# A fitted model's guesses for known or invented materials

Calculations on amorphous Al–C–H (84 at.% Al, 8 at.% C and 8 at.% H, density 2.281 g/cm³) with ML-r2SCAN meta-GGA (remark: a learned potential made the glass) yield a static relative permittivity of 16.1. With ML-r2SCAN meta-GGA, we obtain for HfTi2P in Cmcm a bulk resistivity at room temperature of 38.6 μΩ cm. Calculations on PtICl3 in I-42d with ML-r2SCAN+rVV10 yield an effective mass of a hole (m*h) of 3.4 m₀. With ML-r2SCAN with HSE06 band edges, we obtain for TiCu on a Si(001) substrate, with segregated Y (remark: this method failed a lab check) a barrier height ΦBn of 0.24 eV.